{"compound": "V2Se9(100) surface", "space_group": "#15", "method": "ML-r2SCAN+rVV10", "γ_surf [J m-2]": 0.2}
{"compound": "F solute in Ir at 650 K", "method": "ML-r2SCAN", "grain boundary segregation free energy [eV]": -1.5}